Calculated results with some random noise added

Calculations on Hf substituting for Al directly beside one Ge atom in place of a host Al atom in α-Al2O3 with approximate HSE06 yield an energy of the +2/0 transition below the conduction band bottom of 2.73 eV. With approximate HSE06, we obtain for a Cl atom occupying a C site paired with a V_C vacancy in 4H-SiC (remark: Cl_C–v_C(+5) may not be converged; Cl_C–v_C(+4) may not be converged) a depth of the +5/+4 level below the CBM of 3.58 eV.